Estimates for ideal, clean interfaces

formula & theory & remark & result \\
\hline
orthorhombic CrB (111)/trigonal Nd$_2$O$_2$Se (01$\bar{1}$1) interface & ML-estimated r2SCAN+rVV10 & this method failed a lab check: work of separation & work of interfacial separation 1.65 J/m2 \\
Fe(110) on ReB2(10−10) (rhenium diboride structure) & ML-estimated r2SCAN+rVV10 & this method has passed no lab check, and failed one on pairs that react & work of separation (WoS) 5.05 J/m2 \\
cubic CsF (100)/tetragonal MgSiAs$_2$ (110) interface & ML-estimated r2SCAN+rVV10 & - & work of interfacial separation 0.53 J/m2 \\
orthorhombic ZrPtGe (100)/hexagonal Nb$_2$GaC (0001) interface & ML-estimated r2SCAN+rVV10 & - & work of interfacial separation 4.06 J/m2 \\
orthorhombic PdGe (101)/cubic LaPb$_3$ (100) interface & ML-estimated r2SCAN+rVV10 & - & work of interfacial separation 1.94 J/m2 \\
cubic PrHg (110)/TaN (10$\bar{1}$0) [P$\bar{6}$m2] interface & ML-estimated r2SCAN+rVV10 & - & work of interfacial separation 2.12 J/m2 \\
P3121 Se(10-10) on Immm CsO(010) & ML-estimated r2SCAN+rVV10 & - & work of interfacial separation 0.47 J/m2 \\
rhombohedral LaCuO$_3$ (01$\bar{1}$2)/tetragonal Cu$_2$ZnSnS$_4$ (001) interface & ML-estimated r2SCAN+rVV10 & this method failed a lab check: work of separation & work of interfacial separation 2.05 J/m2 \\
tetragonal NbRu (110)/cubic YSb (100) interface & ML-estimated r2SCAN+rVV10 & - & work of interfacial separation 2.43 J/m2 \\
cubic Fe (110)/cubic HfN (100) interface & ML-estimated r2SCAN+rVV10 & - & work of interfacial separation 3.07 J/m2 \\
cubic TaIr$_3$ (111)/cubic Au (100) interface & ML-estimated r2SCAN+rVV10 & - & work of interfacial separation 3.36 J/m2 \\
orthorhombic Co$_2$Si (001)/orthorhombic HfSi$_2$ (010) interface & ML-estimated r2SCAN+rVV10 & - & work of interfacial separation 4.74 J/m2 \\
Pm-3m LiTl(110) on P-6m2 WN(10-10) & ML-estimated r2SCAN+rVV10 & - & work of interfacial separation 1.32 J/m2 \\
I4/mcm V5Si3(101) on P63/mmc Os(0001) & ML-estimated r2SCAN+rVV10 & - & work of interfacial separation 5.61 J/m2 \\
cubic NdTe (100)/cubic Lu$_2$Ti$_2$O$_7$ (100) interface & ML-estimated r2SCAN+rVV10 & this method failed a lab check: work of separation & work of interfacial separation 1.14 J/m2 \\
Fm-3m HgPo(100) on I-43d Cu15Si4(100) & ML-estimated r2SCAN+rVV10 & - & work of interfacial separation 1.64 J/m2 \\
TaN (11$\bar{2}$0) [P$\bar{6}$m2]/tetragonal SrHCl (001) interface & ML-estimated r2SCAN+rVV10 & this method failed a lab check: work of separation & work of interfacial separation 0.51 J/m2 \\
cubic TbZn (111)/hexagonal Hf$_3$Al$_3$C$_5$ (0001) interface & ML-estimated r2SCAN+rVV10 & - & work of interfacial separation 2.67 J/m2 \\
monoclinic MnPS$_3$ (001)/trigonal MgCl$_2$ (0001) interface & ML-estimated r2SCAN+rVV10 & - & work of interfacial separation 0.22 J/m2 \\
orthorhombic RuAl$_2$ (101)/orthorhombic GeF$_2$ (100) interface & ML-estimated r2SCAN+rVV10 & - & work of interfacial separation 1.82 J/m2 \\
Ba (110)–rock salt-type KBr (001) interface & ML-estimated r2SCAN+rVV10 & this method failed a lab check: a work of adhesion's change between two substrates & work of separation (WoS) 0.24 J/m2 \\
Fd-3m LaRu2(111) on F-43m InSb(111)A & ML-estimated r2SCAN+rVV10 & this method failed a lab check: work of separation & work of interfacial separation 2.23 J/m2 \\
orthorhombic PtGe$_2$ (110)/hexagonal Lu (10$\bar{1}$0) interface & ML-estimated r2SCAN+rVV10 & - & work of interfacial separation 3.36 J/m2 \\
Al$_3$Sc (111)–B-type pentoxide-type Nb$_2$O$_5$ (100) interface & ML-estimated r2SCAN+rVV10 & this method failed a lab check: a work of adhesion's change between two substrates & work of separation (WoS) 1.51 J/m2 \\